Estimated by a model fitted to DFT

compound; method; remark; work of separation [J m-2]
P4/mmm FePt(001) on P6/mmm VB2(10-11); ML-predicted r2SCAN+rVV10; -; 5
P63/mmc Lu(0001) on I4/mcm CoSn2(101); ML-predicted r2SCAN+rVV10; -; 2.8
PrMg(100)/CuInSe2(110) stack; ML-predicted r2SCAN+rVV10; this method failed a lab check: work of separation; 2
Cu(100)/CdCN2(01-12) stack; ML-predicted r2SCAN+rVV10; this method failed a lab check: work of separation; 1.1